compound & method & result \\
\hline
MgBe$_2$N$_2$(0001)/BP(110) heterojunction, lattice match 3 & ML-r2SCAN+rVV10 with HSE06 band edges & valence band lineup (MgBe$_2$N$_2$ measured from BP) -0.08 eV \\
MgO$_2$H$_2$(0001)/Cu$_3$VS$_4$(110) heterojunction & ML-r2SCAN+rVV10 with HSE06 band edges & valence band lineup (MgO$_2$H$_2$ measured from Cu$_3$VS$_4$) -2.46 eV \\
trigonal Si$_3$N$_4$(10-10)/Al$_4$SiC$_4$(10-10) heterojunction & ML-r2SCAN+rVV10 with HSE06 band edges & valence band lineup (Si$_3$N$_4$ measured from Al$_4$SiC$_4$) -1.33 eV \\
GaSe(0001) (P6$_3$/mmc)/LiRhO$_2$(0001) heterojunction & ML-r2SCAN+rVV10 with HSE06 band edges & valence band lineup (GaSe measured from LiRhO$_2$) -0.58 eV \\
NaCl(100)/Pb$_2$ZrTiO$_6$(110) [perovskite (100)] heterojunction & ML-r2SCAN+rVV10 with HSE06 band edges & valence band lineup (NaCl measured from Pb$_2$ZrTiO$_6$) -1.31 eV \\
MgF$_2$(100)/CuGaTe$_2$(110) heterojunction & ML-r2SCAN+rVV10 with HSE06 band edges & valence band lineup (MgF$_2$ measured from CuGaTe$_2$) -6.49 eV \\
MgO$_2$H$_2$(0001)/Bi$_2$Se$_3$(0001) heterojunction & ML-r2SCAN+rVV10 with HSE06 band edges & valence band lineup (MgO$_2$H$_2$ measured from Bi$_2$Se$_3$) -0.05 eV \\
InGaSb$_2$(100) [zincblende (110)]/ZrSe$_3$(001) heterojunction & ML-r2SCAN+rVV10 with HSE06 band edges & valence band lineup (InGaSb$_2$ measured from ZrSe$_3$) 0.83 eV \\
RuAs$_2$(010)/InP(100) heterojunction, lattice match 2 & ML-r2SCAN+rVV10 with HSE06 band edges & valence band lineup (RuAs$_2$ measured from InP) 0.01 eV \\
InSb(100)/trigonal SiO$_2$(10-11) heterojunction, lattice match 2 & ML-r2SCAN+rVV10 with HSE06 band edges & valence band lineup (InSb measured from SiO$_2$) 4.27 eV \\
SiC$_2$N$_4$(100)/BaSiN$_2$(010) heterojunction & ML-r2SCAN+rVV10 with HSE06 band edges & valence band lineup (SiC$_2$N$_4$ measured from BaSiN$_2$) -2.82 eV \\
La$_4$Ti$_3$O$_{12}$(0001)/AgInSe$_2$(103) heterojunction & ML-r2SCAN+rVV10 with HSE06 band edges & valence band lineup (La$_4$Ti$_3$O$_{12}$ measured from AgInSe$_2$) -1.84 eV \\
P-3m1 Ba3MgNb2O9(01-11) on R-3m Cs2O(10-14), fit 2 & ML-r2SCAN+rVV10 with HSE06 band edges & valence band lineup (Ba$_3$MgNb$_2$O$_9$ measured from Cs$_2$O) -1.77 eV \\
Imm2 SrSi6N8(100) on I4/mmm K2MgH4(001) & ML-r2SCAN+rVV10 with HSE06 band edges & valence band lineup (SrSi$_6$N$_8$ measured from K$_2$MgH$_4$) -0.02 eV \\
Fm-3m AgCl(100) on Fm-3m MgS(100) & ML-r2SCAN+rVV10 with HSE06 band edges & valence band lineup (AgCl measured from MgS) -0.11 eV \\
InF$_3$(10-14)/rhombohedral GeTe(11-20) heterojunction & ML-r2SCAN+rVV10 with HSE06 band edges & valence band lineup (InF$_3$ measured from GeTe) -5.64 eV \\